Throughout this document, values are a machine-learned model's estimates of what the named functional would produce, not calculations or measurements. Some random noise has been added.

Density functional theory with surrogate HSE06 hybrid DFT puts the binding energy Eb (neutral pair from neutral constituents, positive means attraction) for a pair made of a Hf-on-Ge substitution and a H-on-Si substitution (HfGe–HSi) in zinc blende SiGe (an ordered alloy) at 1.92 eV.
We consider a Ru interstitial paired with a vanadium atom occupying a Ge lattice site in zinc-blende SiGe (an ordered alloy), for which the surrogate HSE06 hybrid DFT pair binding energy for neutral pair from neutral constituents (energy cost of separating the pair) is about 1.05 eV.
The surrogate HSE06 hybrid DFT functional places the E_bind for neutral pair from neutral constituents (isolated defects minus complex) for an In substitutional on Ge neighboring an interstitial Hf atom in zinc-blende SiGe (modeled as an ordered alloy) at 1.9 eV.
The surrogate HSE06 hybrid DFT binding energy E$_b$ (neutral defects, energy released on pairing) for Y$_{Si}$-Pd$_{i}$ in diamond cubic silicon (Fd$\bar{3}$m) is 2.3 eV.
The value we adopt for the surrogate HSE06 hybrid DFT binding energy for neutral defects (energy released on pairing) of the B–B complex (Bᵢ–B_{Ge}) in Ge is 2.38 eV.
The pairing energy for neutral defects (> 0 is attractive) that surrogate HSE06 hybrid DFT assigns to a phosphorus–hafnium defect pair (P_Si–Hf_Ge) in zincblende Si0.5Ge0.5 (ordered arrangement of the alloy atoms) is about 1.4 eV.
In the case of a complex of one vacancy and one Sb on adjoining lattice sites in diamond-cubic germanium (Fd-3m) after capturing an interstitial vanadium atom, the sequential binding energy (energy with which the preformed neutral cluster holds one further neutral interstitial) from surrogate HSE06 hybrid DFT is about 3.0 eV.
Surrogate HSE06 hybrid DFT binding energy Eb (neutral pair from neutral constituents, positive means attraction) for the complex formed by sodium in an interstitial position and iron in an interstitial position in diamond-cubic germanium: 0.9 eV.
In this work, the binding energy (positive if they attract) (between neutral defects) for a defect pair of Pt at a substitutional site and the Na interstitial (Pt(Si)–Na(i)) in Si-I at the surrogate HSE06 hybrid DFT level is 1.46 eV.
In surrogate HSE06 hybrid DFT, the association energy (neutral defects, energy released on pairing) associated with N_i-Re_Ge in zinc-blende Si0.5Ge0.5 (chemically ordered alloy) is 2.00 eV.
The surrogate HSE06 hybrid DFT number for the binding energy for neutral pair from neutral constituents (> 0 is attractive) of an aluminum–nickel defect pair (Al(i)–Ni(i)) in Si-I is about 1.1 eV.
As for the tin-manganese pair (Sn_Ge–Mn_i) in zinc-blende SiGe (chemically ordered alloy), the binding energy (> 0 is attractive) for neutral defects with surrogate HSE06 hybrid DFT comes out at about 0.4 eV.
Next is the vacancy-dopant cluster SCV in diamond cubic Si (Fd-3m), where surrogate HSE06 hybrid DFT puts the overall cluster binding energy (all species neutral, positive when more stable than the fully separated parts) at about 3.4 eV.
Within the surrogate HSE06 hybrid DFT approximation, the Eb (isolated defects minus complex) for neutral defects for the Mn_{i}–W_{Ge} center in germanium takes the value about 2.1 eV.
Property: incremental binding energy (separate cluster and interstitial minus the combined complex, all neutral); system: the In2V cluster in diamond-cubic germanium (Fd$\bar{3}$m, #227) after capturing an extra Nb atom between lattice sites; surrogate HSE06 hybrid DFT value: 1.91 eV.
Turning to the complex formed when a single Na interstitial joins a cluster of two N substituted next to a vacancy in diamond cubic Si (Fd-3m) (remark: all defects neutral), the surrogate HSE06 hybrid DFT incremental interstitial binding energy amounts to 3.5 eV.
Applied to substitutional B adjacent to substitutional Nb (BGe–NbGe) in α-Ge, surrogate HSE06 hybrid DFT gives the pair binding energy (positive = bound) for neutral pair from neutral constituents as about 1.60 eV.
The surrogate HSE06 hybrid DFT value of the binding energy for neutral pair from neutral constituents (> 0 is attractive) for Fe on Ge's site next to interstitial Ru in diamond-cubic Ge (Fd-3m) is 1.8 eV.
